I-42d ZnSiAs2(110) on I-42d CuAlS2(110) by ML-r2SCAN+rVV10 with HSE06 band edges → Ev(film) - Ev(substrate) 1.03 eV
monoclinic Sr₇Mg₃Ga₂Cu₃Hg₈ (C2/m) by ML-r2SCAN meta-GGA → intrinsic resistivity at 300 K 53 μΩ-cm
orthorhombic Co₂Ni₅Pt (Immm) by ML-HSE06 hybrid DFT → predicted band gap 0.00 eV
orthorhombic CaYCuTeS₂ (Cmcm), V(S), growth conditions most conducive to defect formation by ML-r2SCAN+rVV10 with HSE06 band edges (remark: further charges may be stable) → ΔHf (EF = E_VBM + Eg/2) 2.72 eV
monoclinic K₂NaBiBr₆ (P2₁/c) by ML-HSE06 hybrid DFT → predicted band gap 4.29 eV
VCoPt14 (P4/mmm) by ML-r2SCAN meta-GGA → plasma frequency 4.88 eV
CuBSeS (Cc), Mg on Cu's site by ML-r2SCAN with HSE06 band edges (remark: further charges may be stable) → transition level ε(0/+1) measured from the VBM 2.27 eV
orthorhombic SnSc₂O₅ (Cmcm) by an ML model of a calculation of effective masses (r2SCAN on HSE06's structure, without spin-orbit coupling) → average hole effective mass 1.98 m_e